Calculated results with some random noise added

Q: What does approximate HSE06 give for the Zr_Si-V_Si pair in low quartz (SiO2) (remark: Zr_Si–v_Si can rearrange into a lower defect)?
A: The neutral-state association energy is 2.36 eV.

Task: estimate the approximate HSE06 result for the Ni_i defect in the first coordination shell of Sb occupying one Si site in silicon.
Answer: pair binding energy at total charge +1 0.06 eV

Task: estimate the approximate HSE06 result for Ga substituting for Zn directly beside Cl on the O sublattice in wurtzite ZnO.
Answer: binding energy, neutral complex from neutral partners -1.54 eV

Task: estimate the approximate HSE06 result for the B_Al-Zr_Al complex in wurtzite AlN (remark: some electrons of B_Al–Zr_Al(-2) may be the host's own).
Answer: binding energy (attraction positive) for B_Al(0) + Zr_Al(-1) + e⁻ → B_Al–Zr_Al(-2) 0.74 eV

Q: What does approximate HSE06 give for the As_Si-P_C complex in 4H-SiC (remark: As_Si–P_C(+2) can rearrange into a lower defect)?
A: The binding energy (Fermi level at mid-gap) is -0.68 eV.

Q: What does approximate HSE06 give for the Hf_Si-P_Si complex in β-Si3N4 (P63/m)?
A: The complex binding energy, Hf_Si(0) + P_Si(-1) → Hf_Si–P_Si(-1) is 0.88 eV.

Q: What does approximate HSE06 give for the 1NN complex of interstitial H with a vacancy left by a missing O atom in tetragonal SrTiO3 (I4/mcm) (remark: sensitive to the host's soft mode; the perfect host can distort, which the reference lacks; the atom fills the vacancy)?
A: The binding energy (positive if they attract) (between neutral defects) is 2.44 eV.

Q: What does approximate HSE06 give for a single N atom replacing B next to a vacancy left by a missing B atom in bulk hexagonal BN (remark: v_B can rearrange into a lower defect)?
A: The binding energy with the Fermi level at mid-gap is 2 eV.

Task: estimate the approximate HSE06 result for an In vacancy beside Mo on the In site in bixbyite In2O3 (Ia-3).
Answer: binding energy for E_F pinned at mid-gap 1.38 eV

Task: estimate the approximate HSE06 result for Al at a Si site next to substitutional C on the N sublattice in sinoite (Si2N2O).
Answer: reaction energy gain for Al_Si(0) + C_N(0) → Al_Si–C_N(0) 0.35 eV

Task: estimate the approximate HSE06 result for a complex of the oxygen vacancy and a vacant oxygen site in hexagonal La2O3.
Answer: binding energy (attraction positive) for v_O(0) + v_O(+1) → v_O–v_O(+1) -0.03 eV

Task: estimate the approximate HSE06 result for Cl occupying one O site next to the V_O defect in alpha-Al2O3 (R-3c).
Answer: binding energy (positive if they attract) (Cl_O(+1) + v_O(+1) → Cl_O–v_O(+2)) 0 eV

Q: What does approximate HSE06 give for the F_S-O_S pair in bulk 2H-MoS2?
A: The stabilization energy of the pair in F_S(+1) + O_S(0) → F_S–O_S(+1) is 0.28 eV.

Q: What does approximate HSE06 give for a nearest-neighbor pair of nitrogen substituting for oxygen and carbon in place of one oxygen atom in monoclinic HfO2 (remark: a level of C_O–N_O may be missing)?
A: The binding energy for all-neutral constituents is 2.65 eV.

Q: What does approximate HSE06 give for the nearest-neighbour configuration of a single Ga atom replacing As and B occupying one Ga site in zinc-blende GaAs (F-43m) (remark: B_Ga–Ga_As(-2) can rearrange into a lower defect; B_Ga–Ga_As can rearrange into a lower defect)?
A: The association energy for B_Ga(0) + Ga_As(-2) → B_Ga–Ga_As(-2) is -0.18 eV.

Q: What does approximate HSE06 give for a nearest-neighbor pair of substitutional Al on the C sublattice and an Al_C substitution in cubic diamond (C)?
A: The energy lowering upon pairing, Al_C(-1) + Al_C(0) → Al_C–Al_C(-1) is -0.42 eV.

Q: What does approximate HSE06 give for a single Mg atom replacing Zr in the first coordination shell of the Ga_Zr substitutional defect in monoclinic ZrO2?
A: The binding energy of the pair in charge state -3 is 0.21 eV.

Task: estimate the approximate HSE06 result for F substituting for O paired with a H interstitial in wurtzite BeO (P63mc).
Answer: binding energy (positive if they attract) (Fermi level at the valence band's top) -0.42 eV

Q: What does approximate HSE06 give for Mg on Hf's site next to Y on Zr's site in Hf0.5Zr0.5O2 in hafnia's polar orthorhombic form, with Hf and Zr in alternate (001) planes?
A: The binding energy of the complex formed via Mg_Hf(-2) + Y_Zr(-1) → Mg_Hf–Y_Zr(-3) is -0.64 eV.

Q: What does approximate HSE06 give for a vacancy left by a missing Cu atom next to substitutional Cl on the O site in cuprite Cu2O (remark: the host may rearrange around v_Cu(0))?
A: The binding energy with pair and constituents neutral is 2.9 eV.

Q: What does approximate HSE06 give for Be on Ga's site next to interstitial H in wurtzite GaN?
A: The binding energy (positive if they attract) (Be_Ga(-1) + H_i(+1) → Be_Ga–H_i(0)) is 1.61 eV.

Q: What does approximate HSE06 give for a single Zn atom replacing Ga in the first coordination shell of Mg occupying one Ga site in zinc-blende GaP?
A: The complex binding energy with E_F at the conduction band's bottom is -0.28 eV.

Task: estimate the approximate HSE06 result for a vacant F site in the first coordination shell of the La-on-Ca substitution in fluorite CaF2 (remark: La_Ca–v_F(+2) is lower with its parts further apart).
Answer: binding energy evaluated at the host's own trapped hole's level -0.83 eV

Task: estimate the approximate HSE06 result for the Hf_In-V_In pair in crystalline InGaZnO4, with Ga and Zn ordered in rows (remark: Hf_In–v_In can rearrange into a lower defect).
Answer: charge-conserving binding energy for Hf_In(+1) + v_In(-2) → Hf_In–v_In(-1) 1.54 eV